Estimates for ideal, clean interfaces

| compound | functional | work of separation (WoS) [J/m^2] |
|---|---|---|
| TlAgTe (100) (Pnma)/InNbO₄ (010) (P2/c) interface | estimated r2SCAN+rVV10 | 0.46 |